Estimates, from a fitted model

Columns: ML-estimated band-gap energy [eV]; ML-estimated Debye temperature θ_D [kelvins]; ML-estimated nanoindentation hardness [gigapascals]
Hg1 Mn1 Te2 is 0.82, 145, 0.73
Hf1 O8 Se3 is 4.85, 266, 3.63
Cd1 O6 Rb2 Te2 is 3.99, 231, 2.17
Au1 H1 I4 O12 (space group P1, triclinic) is 2.52, 208, 2.52
Al1 As1 Se1 Sn1 is 1.01, 227, 2.35
Y2MgSi0.8Ti0.2O6 is 4.27, 590, 10.9
Cl2 O1 Te1 is 3.90, 159, 0.91
AgPbF0.7Br0.3O (space group P4/nmm) is 2.21, 157, 1.44
HPbCl0.75Br0.25O is 3.79, 167, 0.87
SnS0.85Te0.15 (space group Pnma, orthorhombic) is 0.95, 212, 0.70
Ag3 Gd1 S3 is 1.76, 198, 1.24
Cs1 Ge1 S5 Ta1 is 1.86, 208, 1.98
CoSbSe is 0.41, 371, 8.7
Cu11As6O26 is 2.62, 381, 4.97
Cs2SnBr2.1Cl3.9 (space group Fm-3m, cubic) is 3.83, 124, 0.70
Mg2Al0.85Ga0.15AgSe4 is 2.79, 232, 2.15